| Crystal | Symmetry | Theory | Solar absorptance of an opaque sample [%] |
|---|---|---|---|
| Y3Ni8Pt | R3m | ML-DFT (r2SCAN) | 38.5 |